These calculated values have been blurred a little, so none is exact.

For the $\mathrm{N_{O}}$–$\mathrm{Sr_{La}}$ pair in A-La$_2$O$_3$ (remark: the host may rearrange around N_O–Sr_La(+2)), the (3+/2+) defect level above the top of the valence band expected from approximate DFT (r2SCAN) is about 1.3 eV.
Result for the $\mathrm{C_{O}}$–$\mathrm{In_{Hf}}$ pair in monoclinic HfO$_2$ (P2$_1$/c) (remark: the host may rearrange around C_O–In_Hf(+2)), approximate hybrid DFT (HSE06) level, (3+/2+) defect level above the top of the valence band: about 2.47 eV.
For the $\mathrm{Y_{Hf}}$–$\mathrm{H_{i}}$ pair in hafnon (HfSiO$_4$), the (+/0) defect level above the top of the valence band at the approximate hybrid DFT (HSE06) level of theory is 0.4 eV.
Checked the approximate DFT (r2SCAN) (4+/3+) defect level above the top of the valence band for the $\mathrm{N_{O}}$–$\mathrm{Ti_{Zr}}$ pair in baddeleyite (ZrO$_2$) and got about 0.47 eV.
With the approximate PBE0 functional, the (4+/3+) defect level above the top of the valence band for N on O's site next to a vacancy of Al in theta-Al2O3 (C2/m) (remark: N_O–v_Al(+4) may not be converged; N_O–v_Al can rearrange into a lower defect) works out to 0.44 eV.
